crystal & symmetry & method & effective mass of electrons [m_e] \\
\hline
BaRaBi2Se3O2 & C2/m & ML-r²SCAN+rVV10 & 0.33 \\
CaAl2Te4 & Cccm & ML-r²SCAN+rVV10 & 0.34 \\
SrGa2O4 & Pnma & ML-r2SCAN & 0.31 \\
Rb2CuGaBr6 & P-3m1 & ML-r²SCAN+rVV10 & 0.37 \\
La8H12NLiO10 & P-1 & ML-r²SCAN+rVV10 & 3.3 \\
CuGd2OsO6 & P21/c & ML-r2SCAN & 3.6 \\
BeInAsTe & P3m1 & ML-HSE06 with spin-orbit coupling where it matters, over all directions & 0.144 \\
Sr2ZnCoO4 & Cmc21 & ML-r2SCAN & 0.45 \\
Ba3FeZr2O9 & C2/m & ML-r²SCAN+U & 1.63 \\
Ba5Y8Zn4O21 & I4/m & ML-r²SCAN+U & 2.20 \\
K4H2BrCl & P-1 & ML-r²SCAN+rVV10 & 0.67 \\
H15C8N3O10 & P-1 & ML-r²SCAN+rVV10 & 7.1 \\
Li2MnZrO4 & I-4m2 & ML-r²SCAN+U & 0.63 \\
NaGaGeAs2 & R3m & ML-r²SCAN+rVV10 & 0.178 \\
Na2TiO3 & Cc & ML-r2SCAN & 4.1 \\
BiICl2 & R-3m & ML-r²SCAN+rVV10 & 0.55 \\